Ca2RhW (space group P21/m) was studied in ML-r2SCAN, where its color coordinate L* equals 74.2. Within ML-r2SCAN, TiPtCuAl (space group F-43m) is found to have a color coordinate L* of 73.0. La2PdNi4Al3 (space group P-4m2) was studied in ML-r2SCAN, where its color coordinate L* equals 80.5. YRhHg (space group P-62m) was studied in ML-r2SCAN, where its color coordinate L* equals 78.5. Within ML-r2SCAN, BaNiAl4 (space group Pmma) is found to have a color coordinate L* of 79.0. Within ML-r2SCAN, TiAl8Ge7 (space group R-3m) is found to have a color coordinate L* of 76.7. Within ML-r2SCAN, Er5Co2Te2 (space group Cmcm) is found to have a color coordinate L* of 70.6. Within ML-r2SCAN, Ba2HfNi4Ag20 (space group F-43m) is found to have a color coordinate L* of 83.6.